Estimates only: a machine-learned model predicted what each named method would give, and no value below is a calculation or measurement. Some random noise has been added.

For the neutral-pair binding energy (positive when the pair is more stable than its separate neutral parts) of an extra vanadium atom between lattice sites adjacent to Ru at an interstitial site in 4H-SiC, ML-predicted HSE06 yields about 1.8 eV.
With the ML-predicted HSE06 functional, the association energy (energy released on pairing, with all species neutral) for an extra vanadium atom between lattice sites adjacent to Cl occupying one N site in cubic BN works out to 1.52 eV.
Note that the ML-predicted HSE06 pairwise binding energy for an empty S lattice site and As on the S sublattice on neighbouring sites in zinc-blende ZnS (remark: all defects neutral) is 3.3 eV.
This section concerns the first-neighbour pair formed by substitutional Re on the Te site and one H atom adsorbed on the sheet in monolayer MoTe2, whose complex binding energy (sum of the two neutral formation energies minus that of the neutral pair) in ML-predicted HSE06 is 2.5 eV.
This section concerns Re substituting for W as a nearest neighbour of the Fe_i defect in bulk 2H-WS2, whose defect-pair binding energy (all species neutral, positive for attraction) in ML-predicted HSE06 is 1.0 eV.
